Estimates for ideal, clean interfaces

trigonal PtSe2(0001) on monoclinic NbSb2(20-1) was studied in ML-predicted r2SCAN+rVV10, where its work of separation per unit area equals 0.52 J m-2. hexagonal Ti(10-11) on cubic NdZn(110) was studied in ML-predicted r2SCAN+rVV10, where its work of separation per unit area equals 2.95 J m-2. the interface between Nb(110) and Ga2O3(0001) (corundum structure) was studied in ML-predicted r2SCAN+rVV10 (remark: this method failed a lab check: a work of adhesion's change between two substrates), where its interface separation energy equals 1.94 J m-2. I4/mmm TiH2(101) on I41md TaAs(103) was studied in ML-predicted r2SCAN+rVV10, where its work of separation per unit area equals 1.74 J m-2. Within ML-predicted r2SCAN+rVV10, Pm-3n V3Sb(110) on I41md NbP(103) is found to have a work of separation per unit area of 4.64 J m-2. the interface between Al(111) and NiGe(111) (MnP structure) was studied in ML-predicted r2SCAN+rVV10 (remark: this method has passed no lab check, and failed one on pairs that react), where its interface separation energy equals 2.08 J m-2. P4/nmm SmSF(001) on Pnma YScO3(100) was studied in ML-predicted r2SCAN+rVV10, where its work of separation per unit area equals 1 J m-2. Within ML-predicted r2SCAN+rVV10, the interface between Mo(110) and TaN-terminated TaN(11−21) (ε-TaN structure) (remark: this method has passed no lab check, and failed one on pairs that react) is found to have an interface separation energy of 3.59 J m-2. Within ML-predicted r2SCAN+rVV10, tetragonal Ni2B(101) on tetragonal CaMoO4(101) (remark: this method failed a lab check: work of separation) is found to have a work of separation per unit area of 1.05 J m-2. the interface between Ni(111) and Ti-terminated Ti3SiC2(0001) (312 MAX structure) was studied in ML-predicted r2SCAN+rVV10 (remark: this method has passed no lab check, and failed one on pairs that react), where its interface separation energy equals 5.35 J m-2. Within ML-predicted r2SCAN+rVV10, cubic TiN(100) on orthorhombic OsP2(101) (remark: this method failed a lab check: work of separation) is found to have a work of separation per unit area of 1.96 J m-2. hexagonal YbSi2(11-21) on cubic Co2MnGa(100) was studied in ML-predicted r2SCAN+rVV10, where its work of separation per unit area equals 3.81 J m-2. Within ML-predicted r2SCAN+rVV10, orthorhombic CaTi2O4(001) on cubic HfRu(110) is found to have a work of separation per unit area of 2.29 J m-2. orthorhombic TiGe2(010) on trigonal Ba5Nb4O15(0001) was studied in ML-predicted r2SCAN+rVV10 (remark: this method failed a lab check: work of separation), where its work of separation per unit area equals 0.48 J m-2. P4/mcc TaTe4(100) on Pm-3m ZrRu(110) was studied in ML-predicted r2SCAN+rVV10, where its work of separation per unit area equals 1.87 J m-2. Within ML-predicted r2SCAN+rVV10, hexagonal Ru(10-11) on tetragonal ZrSiSe(001) is found to have a work of separation per unit area of 1.97 J m-2.